## La3Ir2In9 (P21, #4)
ML-r2SCAN meta-GGA results
ε2 at 0.75 eV excluding the intraband (Drude) term: 40

## Sr2AgSi2 (C2/m, #12)
ML-r2SCAN meta-GGA results
ε2 at 0.75 eV excluding the intraband (Drude) term: 12